Estimated by a model fitted to DFT

cubic InP (F-43m), N at the P position neighboring the In vacancy
functional: ML-hybrid DFT (HSE06)
remark: shallow levels aren't counted
transition level above valence band (+1/0): 0.12 eV

α-Al₂O₃ (R-3c), Be at the Al position neighboring H at an interstitial site
functional: surrogate hybrid DFT (HSE06)
remark: shallow levels aren't counted
transition level above valence band (+2/+1): 0.52 eV

HfZrO4 (Pc), Be on Hf's site next to Si on Hf's site, an ordered alloy
functional: ML-estimated hybrid DFT (HSE06)
remark: shallow levels aren't counted
transition level above valence band (+1/0): 0.98 eV

2H-Se₂W, Ga at the W position neighboring In at the W position
functional: surrogate hybrid DFT (HSE06)
remark: shallow levels aren't counted
transition level above valence band (-3/-4): 1.36 eV

bixbyite In2O3 (Ia-3), Ag on In's site next to Ti on In's site
functional: surrogate hybrid DFT (HSE06)
remark: shallow levels aren't counted
transition level above valence band (+1/0): 0.81 eV

monoclinic HfO₂ (P2₁/c), Be at the Hf position neighboring N at an interstitial site
functional: ML-hybrid DFT (HSE06)
remark: shallow levels aren't counted
transition level above valence band (-3/-5): 4.28 eV

beta-N₄Si₃ (P6₃/m), Al at the Si position neighboring As at the Si position
functional: surrogate hybrid DFT (HSE06)
remark: shallow levels aren't counted
transition level above valence band (-2/-4): 5.72 eV

cubic O₃Sc₂, F at the O position neighboring Sr at the Sc position
functional: estimated hybrid DFT (HSE06)
remark: shallow levels aren't counted
transition level above valence band (+1/0): 0.53 eV